# Learned estimates of DFT results for possibly hypothetical materials

| Compound | Theory | Predicted energy gap of the first layer [eV] |
|---|---|---|
| InGaAs (In content 25%)/AlAs heterostructure, pseudomorphic on InP(001) | ML-HSE06 + spin-orbit coupling | 0.61 |